Surrogate-model predictions

We ran surrogate HSE06 on one B atom in place of a host Zr atom immediately neighbouring a single Ba atom replacing Zr in monoclinic ZrO2 [P21/c] (remark: shallow levels aren't counted) and found that its transition level above valence band (0/-1) is 0.98 eV.
When Ge atom at an interstitial site with charge +2 in BN [F-43m] (zinc-blende) is calculated with surrogate HSE06, the energy barrier for diffusion (excluding formation) is 2.82 eV.
We ran ML-predicted HSE06 on Nb on Ga's site next to interstitial Fe in wurtzite GaN and found that its charge-neutral pair binding energy is 0.65 eV.
We ran estimated HSE06 on substitutional H on the C sublattice next to interstitial Na in cubic diamond (C) (remark: shallow levels aren't counted) and found that its transition level above valence band (0/-2) is 2.94 eV.
We ran ML-HSE06 on Al at a site normally held by Ga adjacent to a single Fe atom replacing Ga in zinc-blende GaAs (remark: shallow levels aren't counted) and found that its transition level above valence band (0/-1) is 0.5 eV.
When one Li atom in an interstitial position and a single Sb atom replacing Ti on neighbouring sites in rutile TiO2 is calculated with ML-estimated HSE06, the E_B (neutral) is -0.05 eV.
When vacancy-mediated B diffusion in Ru [P63/mmc] (hcp, on Ru's site, paired with a vacancy of Ru) is calculated with ML-predicted r2SCAN, the migration energy is 1.59 eV.
We ran ML-estimated HSE06 on a Cl interstitial next to a Fe interstitial in cuprite Cu2O (remark: shallow levels aren't counted) and found that its E(+1/0) − E_VBM is 1.01 eV.
We ran ML-HSE06 on Si on Ge's site next to interstitial Be in alpha-Ge and found that its complex binding energy, Si_Ge(0) + Be_i(+2) → Si_Ge–Be_i(+2) is -0.03 eV.
When interstitial Ge atoms in charge state +2 in YF3 [Pnma] (orthorhombic) is calculated with estimated HSE06, the migration enthalpy is 1.35 eV.
When B atom at an interstitial site, q = 0 in orthorhombic Si2N2O is calculated with estimated r2SCAN, the migration barrier is 0.97 eV.
We ran ML-predicted HSE06 on the Na_i defect and P occupying one Si site on neighbouring sites in 3C-SiC and found that its reaction energy gain for P_Si(+1) + Na_i(+1) → P_Si–Na_i(+2) is -0.54 eV.